ML-r2SCAN+rVV10 gives I4/mmm TiAl3(001) on Fm-3m Cu(100) (remark: this method failed a lab check) an ideal work of separation (W$_{sep}$) of 3.56 J m⁻².
ML-r2SCAN+rVV10 predicts that P63/mcm Zr5Al3C(0001) on Pmn21 Ag3PS4(010) (remark: this method failed a lab check) has an ideal work of separation (W$_{sep}$) of 2.80 J m⁻².
ML-r2SCAN+rVV10 predicts that cubic La(111) on a tetragonal AlGaAs$_{2}$(112) [zincblende (110)] substrate (remark: this method failed a lab check) has an ideal work of separation (W$_{sep}$) of 2.10 J m⁻².
ML-r2SCAN+rVV10 predicts that trigonal SrMg$_{2}$Sb$_{2}$(0001) on an orthorhombic Sr$_{3}$P$_{4}$(100) substrate (remark: this method failed a lab check) has an ideal work of separation (W$_{sep}$) of 0.83 J m⁻².
ML-r2SCAN+rVV10 gives Fm-3m Al(111) on I-43d Bi4Si3O12(110) (remark: this method failed a lab check) an ideal work of separation (W$_{sep}$) of 1.29 J m⁻².
ML-r2SCAN+rVV10 predicts that trigonal Tm$_{2}$O$_{2}$S(01$\bar{1}$1) on a paraelectric BaAl$_{2}$O$_{4}$(0001) substrate (remark: this method failed a lab check) has an ideal work of separation (W$_{sep}$) of 1.66 J m⁻².
ML-r2SCAN+rVV10 predicts that hexagonal Sr(0001) on a rhombohedral CuGaO$_{2}$(01$\bar{1}$2) substrate (remark: this method failed a lab check) has an ideal work of separation (W$_{sep}$) of 1.39 J m⁻².
ML-r2SCAN+rVV10 predicts that tetragonal TiAlN$_{2}$(001) [rock salt (100)] on an orthorhombic Bi$_{2}$TeO$_{5}$(100) substrate (remark: this method failed a lab check) has an ideal work of separation (W$_{sep}$) of 1.86 J m⁻².